Predictions of a model fitted to DFT for materials that may not exist (not simulated directly)

Crystal	Symmetry	Functional	Hole effective mass [m0]
Si5As6O25	P-1	ML-DFT-r2SCAN	9.0